Estimated by a model fitted to DFT

crystal, method, remark, W_sep [J/m2]
CaMg2As2(10-11) with a Ti4O5(100) overlayer, ML-estimated r2SCAN+rVV10, this method failed a lab check: work of separation, 1.1